Surrogate-model predictions

ML-estimated r2SCAN predicts that La on C moving with a neighbouring V_C in charge state +3 in 3C-SiC has a hopping barrier for long-range diffusion of 5.2 eV.
surrogate r2SCAN predicts that the Sn interstitial [+2] in Al2O3 (corundum) has a kinetic barrier to long-range diffusion of 2.51 eV.